1. titanium nitride (001) coating on zinc blende-structured boron nitride (110): ML-r2SCAN+rVV10 with HSE06 band edges electron barrier 1.80 eV
2. tantalum(110) coating on calcium titanate (001): ML-r2SCAN+rVV10 with HSE06 band edges electron barrier -0.01 eV
3. aluminum(111) coating on Ti-terminated lead titanate (100): ML-r2SCAN+rVV10 with HSE06 band edges electron barrier 0.43 eV
4. Ta(110) on PbO(001) (litharge structure): ML-r2SCAN+rVV10 with HSE06 band edges electron barrier 0.52 eV